Estimates for ideal, clean interfaces

Calculations on a film of Lu(0001) on Ba₂SnO₄(001) with ML-predicted r2SCAN+rVV10 (remark: this method failed a lab check: work of separation) yield a work of interfacial separation of 1.5 J m-2.
Calculations on a film of AlB2-type YSi₂(101̄1) on YB₄(100) with ML-predicted r2SCAN+rVV10 yield a work of interfacial separation of 2.17 J m-2.
With ML-predicted r2SCAN+rVV10, we obtain for a film of Sb₂Se₃(100) on CuBr(110) a work of interfacial separation of 0.29 J m-2.
Calculations on a film of SnO₂(101) on KInTe₂(211) with ML-predicted r2SCAN+rVV10 yield a work of interfacial separation of 0.93 J m-2.
With ML-predicted r2SCAN+rVV10, we obtain for La(111) on a MnP-type NiGe(011) substrate (remark: this method has passed no lab check, and failed one on pairs that react) a work of separation (WoS) of 3.05 J m-2.
With ML-predicted r2SCAN+rVV10, we obtain for I-42m Cu2ZnGeSe4(101) on Fd-3m Si(111) a work of interfacial separation of 1.85 J m-2.
With ML-predicted r2SCAN+rVV10, we obtain for a film of WC(101̄0) on Ta(110) a work of interfacial separation of 6.13 J m-2.
Calculations on a film of TaRu(111) on NbPd₃(112) with ML-predicted r2SCAN+rVV10 yield a work of interfacial separation of 4.19 J m-2.